According to ML-r2SCAN, a (0001)-oriented CsV2ZrS6 surface (space group No. 189) has a surface energy of 0.18 J/m².